{"formula": "Pb(001) deposited on Ca-terminated orthorhombic perovskite-type CaZrO3(010)", "xc": "ML-r2SCAN+rVV10", "remark": "this method failed a lab check", "work of separation [J/m²]": 0.5}
{"formula": "Pt(001) on RuO2(101) (rutile structure)", "xc": "ML-r2SCAN+rVV10", "remark": "this method failed a lab check", "work of separation [J/m²]": 2.3}
{"formula": "Cd(0001) deposited on rock salt-type NbN(001)", "xc": "ML-r2SCAN+rVV10", "remark": "this method failed a lab check", "work of separation [J/m²]": 1.1}
{"formula": "Ru(0001) deposited on B-terminated aluminium diboride-type MgB2(0001)", "xc": "ML-r2SCAN+rVV10", "remark": "this method failed a lab check", "work of separation [J/m²]": 5.7}
{"formula": "Sb(0001) on B-ended Ta2B(001) (CuAl2 structure)", "xc": "ML-r2SCAN+rVV10", "remark": "this method failed a lab check", "work of separation [J/m²]": 1.4}
{"formula": "Pd(111) deposited on rock salt-type KCl(110)", "xc": "ML-r2SCAN+rVV10", "remark": "this method failed a lab check", "work of separation [J/m²]": 0.6}
{"formula": "Pt3Sn(111) on KTaO3(110) (cubic perovskite structure)", "xc": "ML-r2SCAN+rVV10", "remark": "this method failed a lab check", "work of separation [J/m²]": 0.7}
{"formula": "Fe(110) deposited on anti-CdI2-type Nb2C(0001)", "xc": "ML-r2SCAN+rVV10", "remark": "this method failed a lab check", "work of separation [J/m²]": 5.1}
{"formula": "La(001) deposited on CuAl2-type W2B(101)", "xc": "ML-r2SCAN+rVV10", "remark": "this method failed a lab check", "work of separation [J/m²]": 3.3}
{"formula": "In(101) deposited on anti-rutile-type Ti2N(110)", "xc": "ML-r2SCAN+rVV10", "remark": "this method failed a lab check", "work of separation [J/m²]": 2.6}
{"formula": "Ru(0001) on B-ended W2B(001) (CuAl2 structure)", "xc": "ML-r2SCAN+rVV10", "remark": "this method failed a lab check", "work of separation [J/m²]": 5.2}
{"formula": "Y(0001) deposited on rock salt-type MgO(110)", "xc": "ML-r2SCAN+rVV10", "remark": "this method failed a lab check", "work of separation [J/m²]": 2.3}
{"formula": "Zr(0001) on AlF3(10−10) (rhombohedral trifluoride structure)", "xc": "ML-r2SCAN+rVV10", "remark": "this method failed a lab check", "work of separation [J/m²]": 1.3}
{"formula": "Ni(001) deposited on fluorite-type PbF2(110)", "xc": "ML-r2SCAN+rVV10", "remark": "this method failed a lab check", "work of separation [J/m²]": 0.9}
{"formula": "Ag(001) deposited on rock salt-type NbC(001)", "xc": "ML-r2SCAN+rVV10", "remark": "this method failed a lab check", "work of separation [J/m²]": 1.6}
{"formula": "Cu(111) deposited on Si-terminated A15-type Mo3Si(110)", "xc": "ML-r2SCAN+rVV10", "remark": "this method failed a lab check", "work of separation [J/m²]": 3.2}
{"formula": "Pt3Sn(111) deposited on Zr-terminated orthorhombic perovskite-type SrZrO3(101)", "xc": "ML-r2SCAN+rVV10", "remark": "this method failed a lab check", "work of separation [J/m²]": 1.3}
{"formula": "Hf(0001) deposited on MnP-type NiSi(111)", "xc": "ML-r2SCAN+rVV10", "remark": "this method failed a lab check", "work of separation [J/m²]": 4.3}
{"formula": "CoAl(110) deposited on C(001) (diamond type)", "xc": "ML-r2SCAN+rVV10", "remark": "this method failed a lab check", "work of separation [J/m²]": 3.4}
{"formula": "Zr(0001) deposited on TaN(11−20) (ε-TaN type)", "xc": "ML-r2SCAN+rVV10", "remark": "this method failed a lab check", "work of separation [J/m²]": 4.0}
{"formula": "Li(110) deposited on Al2O3(01−12) (corundum type)", "xc": "ML-r2SCAN+rVV10", "remark": "this method failed a lab check", "work of separation [J/m²]": 1.4}
{"formula": "Ir(001) deposited on tungsten carbide-type MoC(10−10)", "xc": "ML-r2SCAN+rVV10", "remark": "this method failed a lab check", "work of separation [J/m²]": 5.7}
{"formula": "Ni(111) deposited on calcite-type CaCO3(10−14)", "xc": "ML-r2SCAN+rVV10", "remark": "this method failed a lab check", "work of separation [J/m²]": 0.8}
{"formula": "La(001) on MoC(10−11) (tungsten carbide structure)", "xc": "ML-r2SCAN+rVV10", "remark": "this method failed a lab check", "work of separation [J/m²]": 2.9}
{"formula": "Tl(0001) on Ta-ended TaB2(0001) (aluminium diboride structure)", "xc": "ML-r2SCAN+rVV10", "remark": "this method failed a lab check", "work of separation [J/m²]": 2.4}
{"formula": "In(101) deposited on thortveitite-type Y2Si2O7(110)", "xc": "ML-r2SCAN+rVV10", "remark": "this method failed a lab check", "work of separation [J/m²]": 0.5}
{"formula": "Cu(111) deposited on Al-terminated 211 MAX-type Ti2AlC(0001)", "xc": "ML-r2SCAN+rVV10", "remark": "this method failed a lab check", "work of separation [J/m²]": 3.3}
{"formula": "W(110) deposited on Mg-terminated cubic perovskite-type KMgF3(001)", "xc": "ML-r2SCAN+rVV10", "remark": "this method failed a lab check", "work of separation [J/m²]": 0.6}
{"formula": "Li(110) deposited on Fe2P-type Pd2Si(0001)", "xc": "ML-r2SCAN+rVV10", "remark": "this method failed a lab check", "work of separation [J/m²]": 2.3}
{"formula": "Nb(110) on RhSi(110) (FeSi structure)", "xc": "ML-r2SCAN+rVV10", "remark": "this method failed a lab check", "work of separation [J/m²]": 4.0}
{"formula": "Ga(010) deposited on rock salt-type TaC(110)", "xc": "ML-r2SCAN+rVV10", "remark": "this method failed a lab check", "work of separation [J/m²]": 3.1}
{"formula": "Ag(001) on KBr(001) (rock salt structure)", "xc": "ML-r2SCAN+rVV10", "remark": "this method failed a lab check", "work of separation [J/m²]": 0.4}